Output of a DFT surrogate for real and hypothetical materials (not calculations).

We ran ML-hybrid DFT (HSE06) on ZnAlF5 [C2/c, monoclinic] and found that its predicted band gap is 7.92 eV.